Machine-learning estimates, not calculations

| formula | theory | remark | work of separation W_sep [J/m2] |
|---|---|---|---|
| P63mc MoN(10-10) on P63/mmc AuSn(10-10) | surrogate r²SCAN+rVV10 | - | 1.57 |
| hexagonal Hf(10-11) deposited on cubic ThN(111) | surrogate r²SCAN+rVV10 | - | 3.41 |
| P4/nmm TaMoN(001) on I-4 ZnGa2Te4(100) | surrogate r²SCAN+rVV10 | this method failed a lab check: work of separation | 0.69 |
| rhombohedral CaGa2As2(10-14) deposited on monoclinic HfZrO4(001) [ferroelectric hafnia (100)] | surrogate r²SCAN+rVV10 | - | 0.85 |